CsAuI₆ [P-1, No. 2] by ML-r²SCAN+rVV10 → splitting between the lowest and second-lowest conduction bands 1.08 eV
LuI₂Cl [Cmcm, No. 63] by ML-r²SCAN+rVV10 → predicted direct band gap with SOC 2.78 eV
Ru₂ZnGa [P4/mmm, No. 123] by ML-r2SCAN → ρλ along the most favorable axis 6.24 ×10⁻¹⁶ Ω m²
Y₂HfN₂ [Immm, No. 71], neutral N-site vacancy by ML-r2SCAN → vacancy-induced change in total magnetic moment 0.002 Bohr magnetons